# Predictions of a model fitted to DFT for known or invented materials

According to ML-RPBE, a Sr₃CuGa₃(110) slab (No. 12) has an energy of sulfur adsorption with the revised Perdew–Burke–Ernzerhof (RPBE) functional of -2.42 eV.
According to ML-HSE, a lanthanum dopant on a barium site in BaSi₇N₁₀ (No. 7) (remark: further charges may be stable) has an E(+/0) - E_VBM of 4.10 eV.
According to ML-HSE, Y2ScBiMo3S12 (P21) has an electronic part of the relative permittivity (εel) of 8.8.
According to ML-r²SCAN, Ca₂PdIn₆ (No. 164) has a shear elastic modulus of 14.8 GPa.